Learned estimates of DFT results for known or invented materials (not first-principles results).

| crystal | symmetry | method | Abbe number |
|---|---|---|---|
| MgCdGa4S8 | P-4, No. 81 | ML-r²SCAN shifted to the HSE06 gap | 17.9 |